Surrogate-model predictions for known or invented materials.

The (11-2) facet of Al2O3 (C2/m) was studied in an ML model of the study of adsorption in HSE06+D4 (starting from r2SCAN's structures), where its ΔE_H* (HSE06+D4) equals 1.44 eV.
The (0001) facet of Pd2ZrAs2 (P63/mmc) was studied in ML-RPBE, where its energy of adsorption of COOH (GGA-RPBE) equals -0.01 eV.
Within an ML model of the study of adsorption in HSE06+D4 (starting from r2SCAN's structures), the (331) facet of AgCu4Tb (F-43m) is found to have a ΔE_H* (HSE06+D4) of -0.75 eV.
The (001) facet of IrMgGe (P4/nmm) was studied in ML-RPBE, where its energy of adsorption of CO (GGA-RPBE) equals -0.45 eV.
Within ML-RPBE, the (111) surface of Sn6InO8 (Fm-3m) is found to have a ΔE_H (RPBE) of -0.38 eV.
The (130) surface of Hf4SiN2 (Cmcm) was studied in ML-RPBE, where its ΔE_H (RPBE) equals -1.20 eV.
The (01-18) surface of Zr4HfN3 (R-3m) was studied in ML-RPBE, where its ΔE_H (RPBE) equals -0.96 eV.
The (001) facet of V3Nb (P4/nmm) was studied in ML-RPBE, where its ΔE_H (RPBE) equals -0.67 eV.
Within ML-RPBE, the (114) facet of NiCo2Hf2 (Immm) is found to have a ΔE_H (RPBE) of -0.69 eV.
The (010) facet of CsSb5 (Pmc21) was studied in an ML model of the study of adsorption in HSE06 (starting from r2SCAN+rVV10's structures), where its CO adsorption energy (HSE06) equals -0.05 eV.
Within ML-RPBE, the (201) surface of Ce2Ni2In (P4/mbm) is found to have an energy of adsorption of CO (GGA-RPBE) of -1.46 eV.
Within ML-r²SCAN, the (101) surface of Lu2Pd3Ge (Pm) is found to have an energy of hydrogen adsorption with the regularized-restored SCAN (r²SCAN) functional of -0.63 eV.
Within an ML model of the study of adsorption in HSE06 (starting from r2SCAN's structures), the (11-21) facet of Hf6BBi2 (P-62m) is found to have an Ead of S using HSE06 of -3.86 eV.
Within an ML model of the study of adsorption in HSE06+D4 (starting from r2SCAN's structures), the (110) facet of CrNa2N2 (Ibam) is found to have an E_ads of CO (HSE06+D4) of -1.04 eV.
Within an ML model of the study of adsorption in HSE06+D4 (starting from r2SCAN's structures), the (103) facet of ZnNi3Hf2Ge4 (P-4m2) is found to have a ΔE_H* (HSE06+D4) of -0.53 eV.
The (110) facet of Mo2NbSc2N5 (P1) was studied in ML-r²SCAN, where its energy of oxygen adsorption with the regularized-restored SCAN (r²SCAN) functional equals -1.70 eV.
Within an ML model of the study of adsorption in HSE06+D4 (starting from r2SCAN's structures), the (010) facet of Zr2BP (P21/m) is found to have an E_ads of COOH (HSE06+D4) of -2.66 eV.
The (010) facet of Zn5Pt6Ni (Immm) was studied in ML-RPBE, where its ΔE_C (RPBE) equals 2.92 eV.
Within an ML model of the study of adsorption in HSE06+D4 (starting from r2SCAN+rVV10's structures), the (010) surface of Na2CdSnS4 (P2) is found to have a ΔE_S* (HSE06+D4) of 0.69 eV.
The (010) surface of ZnBe2Se2S (P-1) was studied in an ML model of the study of adsorption in HSE06 (starting from r2SCAN's structures), where its Ead of F using HSE06 equals 0.89 eV.
Within ML-RPBE, the (010) facet of AlIn2P3 (Pmn21) is found to have an energy of adsorption of CH3 (GGA-RPBE) of 0.99 eV.
Within ML-RPBE, the (10-10) surface of Nb6AsSeS6 (P-6) is found to have a ΔE_O (RPBE) of -1.89 eV.
The (010) facet of Cr2MoGe (Ama2) was studied in ML-r²SCAN, where its CO adsorption energy (r2SCAN) equals -2.21 eV.
Within an ML model of the study of adsorption in HSE06 (starting from r2SCAN+rVV10's structures), the (10-10) facet of Os3Ti2Si (P63/mmc) is found to have an Ead of O using HSE06 of -1.88 eV.